Estimated by a model fitted to DFT

According to ML-estimated r2SCAN+rVV10, I4/mcm CuAl₂(211) deposited on Fm3̄m Au(111) has a work of separation W_sep of 2.5 J/m². According to ML-estimated r2SCAN+rVV10, Pa3̄ PdAs₂(111) deposited on P3̄m1 Ni₂In₃(0001) has a work of separation W_sep of 2.3 J/m². According to ML-estimated r2SCAN+rVV10, Cmcm Pd₃Te₂(010) deposited on F4̄3m ZnS(110) (remark: this method failed a lab check: work of separation) has a work of separation W_sep of 0.7 J/m². According to ML-estimated r2SCAN+rVV10, Im3̄m W(100) deposited on R3̄m MoB₂(101̄4) has a work of separation W_sep of 5 J/m². According to ML-estimated r2SCAN+rVV10, P42/mnm TiO2(100) on P4/nmm AcOBr(001) has a work of separation W_sep of 0.3 J/m². According to ML-estimated r2SCAN+rVV10, Fd3̄m Bi₂Ru₂O₇(111) deposited on P4₂/mnm MoO₂(100) has a work of separation W_sep of 1.1 J/m². At the ML-estimated r2SCAN+rVV10 level, RuAl(110) on SrMoO4(001) (scheelite structure) (remark: this method failed a lab check: a work of adhesion's change between two substrates) shows a work of separation W_sep of 0.9 J/m². According to ML-estimated r2SCAN+rVV10, Cmcm Sr₂Ta₂O₇(010) deposited on Pnma LaLuO₃(001) has a work of separation W_sep of 1.4 J/m². At the ML-estimated r2SCAN+rVV10 level, C2/m CuAl(101̄) deposited on P6/mmm ThNi₂(101̄0) shows a work of separation W_sep of 4.3 J/m². According to ML-estimated r2SCAN+rVV10, Pbcn Mo₂C(111) deposited on Fm3̄m Pd(110) has a work of separation W_sep of 4.7 J/m². According to ML-estimated r2SCAN+rVV10, P6/mmm YB₂(101̄1) deposited on Fm3̄m CoSi₂(110) has a work of separation W_sep of 3 J/m². According to ML-estimated r2SCAN+rVV10, Fm3̄m Cu(111) deposited on P4/nmm ZrSiS(001) has a work of separation W_sep of 1.3 J/m².